Estimates for ideal, clean interfaces

{"formula": "P-3m1 Sm2O2Se(01-11) on F-43m CdTe(110)", "xc": "ML-predicted r²SCAN+rVV10", "work of separation [J/m²]": 0.4}
{"formula": "ruthenium dioxide (100) on a neodymium monoselenide (100) substrate", "xc": "ML-predicted r²SCAN+rVV10", "work of separation [J/m²]": 2.89}
{"formula": "P42/mnm IrO2(110) on Fd-3m YIr2(111)", "xc": "ML-predicted r²SCAN+rVV10", "work of separation [J/m²]": 3.95}
{"formula": "Im-3m V(110) on P-6m2 WN(10-10)", "xc": "ML-predicted r²SCAN+rVV10", "work of separation [J/m²]": 5.01}
{"formula": "Hf₂Ge(112) on a cadmium(0001) substrate", "xc": "ML-predicted r²SCAN+rVV10", "work of separation [J/m²]": 2.11}
{"formula": "zinc oxide (11-20) on a boron suboxide (01-12) substrate", "xc": "ML-predicted r²SCAN+rVV10", "work of separation [J/m²]": 3.21}
{"formula": "Fm-3m Co2FeSi(110) on Pm-3m Sr3SnO(100)", "xc": "ML-predicted r²SCAN+rVV10", "work of separation [J/m²]": 2.09}
{"formula": "zirconium(0001) on a ScAl₃N₄(010) [wurtzite (11-20)] substrate", "xc": "ML-predicted r²SCAN+rVV10", "remark": "this method failed a lab check: work of separation", "work of separation [J/m²]": 2.59}
{"formula": "Mn₂Au(001) on a praseodymium oxytelluride (101) substrate", "xc": "ML-predicted r²SCAN+rVV10", "remark": "this method failed a lab check: work of separation", "work of separation [J/m²]": 1.25}
{"formula": "cobalt digermanide (110) on a potassium zinc fluoride (110) substrate", "xc": "ML-predicted r²SCAN+rVV10", "remark": "this method failed a lab check: work of separation", "work of separation [J/m²]": 0.62}
{"formula": "tantalum dioxide (101) on a molybdenum mononitride (10-11) substrate", "xc": "ML-predicted r²SCAN+rVV10", "work of separation [J/m²]": 2.94}
{"formula": "Fm-3m NbN(100) on P42/mnm ZnF2(100)", "xc": "ML-predicted r²SCAN+rVV10", "remark": "this method failed a lab check: work of separation", "work of separation [J/m²]": 1.48}